Estimated by a model fitted to DFT

estimated HSE06 predicts that an In atom occupying a Zr site next to S in place of one O atom in monoclinic ZrO2 (space group P21/c) has a binding energy (attraction positive) for In_Zr(-1) + S_O(+6) → In_Zr–S_O(+5) of 1.76 eV.

ML-predicted HSE06 predicts that the Hf monovacancy in the first coordination shell of the Re-on-Hf substitution in m-HfO2 has a complex binding energy, Re_Hf(+1) + v_Hf(-4) → Re_Hf–v_Hf(-3) of 1.3 eV.

ML-HSE06 predicts that the nearest-neighbour pair of one Mg atom in place of a host Ca atom and Ga at a site normally held by Ca in fluorite CaF2 has a defect-pair binding energy for Ga_Ca(-2) + Mg_Ca(-1) → Ga_Ca–Mg_Ca(-3) of 0.33 eV.

ML-estimated HSE06 gives a complex of sulfur at an oxygen site and a chromium atom at an interstitial site in α-Al2O3 a charge-conserving binding energy for S_O(0) + Cr_i(+3) → S_O–Cr_i(+3) of 0.63 eV.

ML-predicted HSE06 gives a complex of C on the N site and a La atom occupying an Al site in wurtzite AlN a binding energy (positive if they attract) (C_N(0) + La_Al(0) → C_N–La_Al(0)) of 0.79 eV.

surrogate HSE06 predicts that a complex of Ge at a site normally held by Si and the Te_O substitutional defect at nearest-neighbour separation in α-quartz SiO2 has a charge-conserving binding energy for Ge_Si(-1) + Te_O(-1) → Ge_Si–Te_O(-2) of 1.33 eV.

ML-estimated HSE06 gives a nearest-neighbor pair of a Cr_i interstitial and magnesium replacing a gallium atom in monoclinic Ga2O3 a charge-neutral pair binding energy of 3.67 eV.

surrogate HSE06 predicts that a complex of niobium substituting for hafnium and a tungsten atom occupying a silicon site in HfSiO4 (space group I41/amd) has a Fermi-level-dependent binding energy at the conduction band's bottom of -0.62 eV.

estimated HSE06 gives Fe substituting for Al next to a Li_i interstitial in zinc-blende AlAs (space group F-43m) a binding energy for Fe_Al(-1) + Li_i(+1) → Fe_Al–Li_i(0) of 0.64 eV.

ML-estimated HSE06 gives a complex of Li substituting for Zn and interstitial Ni in zinc-blende ZnSe a binding energy of the -1 complex of 0.25 eV.

ML-estimated HSE06 gives the Al_C-F_C complex in 4H-SiC (space group P63mc) a binding energy (positive if they attract) (between neutral defects) of 3.28 eV.

estimated HSE06 gives the Ti_Si-Ti_Si pair in β-Si3N4 a Fermi-level-dependent binding energy at the valence band's top of 0.09 eV.

ML-predicted HSE06 predicts that the In_Ga-Cr_i complex in wurtzite GaN has a stabilization energy of the pair in In_Ga(0) + Cr_i(+3) → In_Ga–Cr_i(+3) of 0.02 eV.

ML-HSE06 predicts that the Be_In-Zn_Ga pair in crystalline InGaZnO4, with Ga and Zn ordered in rows has a binding energy (positive if they attract) (Be_In(0) + Zn_Ga(-1) → Be_In–Zn_Ga(-1)) of 0.24 eV.

ML-HSE06 gives the nearest-neighbour pair of substitutional Ta on the W site and As occupying one S site in bulk 2H-WS2 a charge-conserving binding energy for As_S(-1) + Ta_W(-1) → As_S–Ta_W(-2) of -0.79 eV.

estimated HSE06 gives tellurium at an oxygen site next to an extra, interstitial fluorine atom in bixbyite In2O3 (space group Ia-3) a pair binding energy for a Fermi level at mid-gap of 1.46 eV.

ML-predicted HSE06 gives the Ag_Zr-Sb_Hf pair in HfZrO4 (space group Pc) (an ordered alloy) a binding energy (attraction positive) for Ag_Zr(-2) + Sb_Hf(+1) → Ag_Zr–Sb_Hf(-1) of 0.55 eV.

ML-HSE06 predicts that Nb on Cd's site next to Ta on Cd's site in zinc-blende CdTe has a pair binding energy at total charge +2 of -0.17 eV.

ML-HSE06 gives a single P atom replacing B immediately neighbouring In at a site normally held by B in h-BN (space group P63/mmc) a binding energy when E_F lies at the conduction band's bottom of 0.66 eV.

surrogate HSE06 gives interstitial Cr next to interstitial K in zinc-blende BAs a binding energy of the neutral pair of 0.42 eV.

ML-HSE06 predicts that an interstitial Na atom with a single O atom replacing P as its nearest neighbour in zinc-blende InP (space group F-43m) has a stabilization energy of the pair in O_P(0) + Na_i(+1) → O_P–Na_i(+1) of 0.22 eV.

surrogate HSE06 predicts that the Al_Ga-Se_P complex in zinc-blende GaP (space group F-43m) has a binding energy (attraction positive) for Al_Ga(0) + Se_P(+1) → Al_Ga–Se_P(+1) of 0.02 eV.

ML-predicted HSE06 gives a complex of the Sn-on-Si substitution and Lu at a site normally held by Zr at nearest-neighbour separation in ZrSiO4 (space group I41/amd) a binding energy, neutral complex from neutral partners of 0.16 eV.

ML-HSE06 predicts that Sn on C's site next to interstitial Ni in cubic diamond (C) has an energy released by the reaction Sn_C(0) + Ni_i(0) → Sn_C–Ni_i(0) of 0.55 eV.